Compound & Symmetry & System & Theory & Surface energy [J/m²] \\
\hline
Ti2VO4 & C2/m & (40-1) surface & ML-r2SCAN+rVV10 & 1.45 \\
YBa8Cu4 & I4/mmm & (210) surface & ML-DFT (r2SCAN) & 0.38 \\
GdRhO3 & Cmcm & (130) surface & ML-DFT (r2SCAN) & 1.53 \\
cesium oxalate (001) surface & P2$_1$/c & - & ML-DFT (r2SCAN) & 0.21 \\
intermetallic W$_2$CuSn (110) surface & F-43m & - & ML-DFT (r2SCAN) & 1.45 \\
palladium chromium tungsten oxide (PdCrW$_2$O$_8$) & Cmmm & (010) face & ML-DFT (r2SCAN) & 0.60 \\
thorium magnesium zirconium carbide (ThMg$_2$Zr$_2$C) & R-3m & (10-11) face & ML-DFT (r2SCAN) & 1.33 \\
CuMo2O6 & Cmmm & (131) surface & ML-DFT (r2SCAN) & 0.62 \\